To the reader: each result here is what a machine-learned model estimates the named functional would give, not a calculation or measurement. Some random noise has been added.

According to ML-predicted r2SCAN, the solute segregation energy (energy with the dopant at its preferred interface site less that with it in the semiconductor) for interstitial Cu placed at the ZrMo2-on-Si(111) interface (remark: an idealized interface) equals -1.12 eV.
For the relaxed separation work of Ag(111) bonded to N-terminated Ta2N(11-21) with B at 7.8 atoms per nm² in between (remark: this method has passed no lab check, and failed one on pairs that react), ML-predicted r²SCAN+rVV10 yields about 1.4 J/m².
Density functional theory with ML-predicted r2SCAN puts the relaxed film-substrate work of separation for an overlayer of Ag(111) on B-terminated TaB2(0001) with 5.2 atoms of H per square nanometre at the buried interface (remark: not checked against measurements) at about 1.42 J/m².
When a pair made of a substitutional Ba dopant and a substitutional Au dopant in diamond-cubic Ge (Fd-3m) is treated with ML-predicted HSE06, the E_bind (energy cost of separating the pair) for neutral pair from neutral constituents is 1.5 eV.
For the binding energy (cost of moving the two defects far apart, all species neutral) for one Pt atom adsorbed on the sheet with a single Ru adatom as its nearest neighbour in 1L MoTe2, the ML-predicted HSE06 value is 1.23 eV.
ML-predicted HSE06 predicts the complex binding energy (neutral defects, isolated defects minus complex) for P_Hf-Bᵢ in HfZrO₄ (Pc, ordered alloy phase) to be 3.26 eV.
Turning to one C atom in an interstitial position at the Yb/Si(111) interface (remark: an idealized interface), the ML-predicted r2SCAN solute segregation energy (energy with the dopant at its preferred interface site less that with it in the semiconductor) amounts to -0.6 eV.
According to ML-predicted r2SCAN, the interfacial segregation energy for an extra W atom between lattice sites at the plane of contact between a-Y0.8Al0.2O1.5 and Si(100) (remark: an idealized interface; a learned potential made the glass) equals -0.05 eV.
System: Ce(001) on Ta2C(01-12) with F at 1.50 monolayer coverage between them (remark: not checked against measurements); functional: ML-predicted r2SCAN; relaxed work of adhesion: 1.3 J/m².
The value we adopt for the ML-predicted HSE06 binding energy for neutral defects (positive means attraction) of Br_Si–La_Si in diamond cubic Si (Fd-3m) is 3.0 eV.
ML-predicted HSE06 pair binding energy for neutral defects (> 0 is attractive) for the Hᵢ–Wᵢ pair in h-BN (P6₃/mmc): 2.23 eV.
According to ML-predicted HSE06, the binding energy (positive if they attract) (between neutral defects) for a defect pair of substitutional cobalt on the zinc site and substitutional rhenium on the zinc site (Co_Zn–Re_Zn) in zinc selenide (ZnSe) equals 1.09 eV.
With ML-predicted r2SCAN, the segregation energy per dopant atom for the Be-on-Si substitution at the Si(100) face beneath a layer of ZrIr2 (relaxed from COD 1522490) (remark: an idealized interface) is about -2.0 eV.
Going by ML-predicted HSE06, the pairing energy for neutral pair from neutral constituents (> 0 is attractive) for interstitial carbon complexed with an indium substitutional (C<sub>i</sub>–In<sub>Si</sub>) in diamond cubic Si (Fd-3m) should be about 1.1 eV.
If you need the binding energy Eb (neutral pair from neutral constituents, > 0 is attractive) for P_{Sb}–N_{Sb} in GaSb, ML-predicted HSE06 gives 0.20 eV.
In this work, the complex binding energy (positive if bound) for neutral defects for the W–Ga complex (W_{Ge}–Ga_{Ge}) in zinc blende SiGe (F-43m, atomically ordered alloy) at the ML-predicted HSE06 level is about 0.0 eV.
Note on Au on Al's site next to Cd on Al's site in theta-Al2O3 (C2/m): E_bind for neutral defects (> 0 is attractive) with ML-predicted HSE06 is 1.5 eV.
Our ML-predicted r2SCAN estimate of the interfacial segregation energy for a single Se atom replacing Ge at the boundary between Ge(111) and a film of BaSi (relaxed from COD 2311051) (remark: an idealized interface) is -4.36 eV.
